Machine-learning estimates, not calculations

Compound & Space group & Case & Theory & Result \\
\hline
WSe2 & P63/mmc & Hf in interstitial configuration [0], bulk 2H & surrogate HSE06 & migration enthalpy 1.82 eV \\
Ge & Fd-3m & Re_Ge bound to a nearest-neighbour Ge vacancy in charge state -2, diamond-cubic & estimated r2SCAN & hopping barrier for long-range diffusion 1.54 eV \\
La2O3 & - & Ta_i in the +5 charge state, hexagonal & ML-estimated HSE06 & migration barrier 1.76 eV \\
ZnSe & - & interstitially diffusing W in charge state +2, zinc-blende & ML-estimated HSE06 & diffusion barrier 1.28 eV \\
AlAs & F-43m & Cl hopping via vacancies, zinc-blende, on As's site, paired with a vacancy of As, charge -1 & ML-estimated r2SCAN & hopping barrier for long-range diffusion 2.73 eV \\
ZrSiO4 & - & S_O–V_O complex carrying total charge +2, zircon-type & surrogate HSE06 & rate-limiting migration barrier 2.46 eV \\
TiO2 & I41/amd & vacancy-mediated Be diffusion, anatase, on Ti's site, paired with a vacancy of Ti, charge -6 & ML-HSE06 & diffusion barrier 1.96 eV \\
YOF & R-3m & arsenic migration by the interstitial mechanism, rhombohedral, charge +3 & ML-estimated r2SCAN & energy barrier for diffusion (excluding formation) 1.74 eV \\
orthorhombic Si2N2O & - & substitutional Te on the N sublattice diffusing with a N vacancy, q = +2 & ML-estimated r2SCAN & diffusion barrier 4.4 eV \\
Ga2O3 & C2/m & mobile interstitial He [0], β-phase & ML-HSE06 & migration barrier 0.55 eV \\
BN & - & interstitial Ru in charge state 0, zinc-blende & surrogate HSE06 & migration barrier 1.76 eV \\
HfO2 & P21/c & Ru migration by the interstitial mechanism, monoclinic, charge +2 & ML-r2SCAN & energy barrier for diffusion (excluding formation) 3.64 eV \\
C & - & interstitial Si carrying total charge +2, diamond-cubic & ML-r2SCAN & migration barrier 2.56 eV \\
ZnO & - & interstitially diffusing Ti with charge +2, wurtzite & estimated r2SCAN & migration barrier 1.08 eV \\
ZrN & Fm-3m & Ba on the N site paired with a N vacancy, rock-salt & estimated r2SCAN & rate-limiting migration barrier 3.71 eV \\
Y2O3 & Ia-3 & S_O + V_O complex in charge state +2, bixbyite & ML-predicted HSE06 & diffusion barrier 1.87 eV \\
CdTe & - & -2 state of C on interstitial sites, zinc-blende & ML-estimated HSE06 & migration barrier 1.02 eV \\
zinc-blende ZnS & - & I_S–V_S complex carrying total charge +1 & ML-r2SCAN & migration barrier 2.74 eV \\
rhombohedral LaAlO3 & - & Cr interstitial in charge state +3 & estimated r2SCAN & rate-limiting migration barrier 2.13 eV \\
GeO2 & - & interstitial As [-1], rutile & ML-HSE06 & migration barrier 0.98 eV \\
In2O3 & - & C on interstitial sites carrying total charge +2, bixbyite & ML-predicted HSE06 & long-range migration barrier 1.65 eV \\
4H-SiC & - & Hf_Si with a neighbouring V_Si in the 0 charge state & estimated r2SCAN & migration barrier 5.14 eV \\
CaF2 & - & interstitial Au with charge +2, fluorite-type & ML-r2SCAN & migration barrier 1.88 eV \\
Cu & - & vacancy-assisted S on Cu sites (with V_Cu), fcc & estimated r2SCAN & activation energy for migration 0.77 eV \\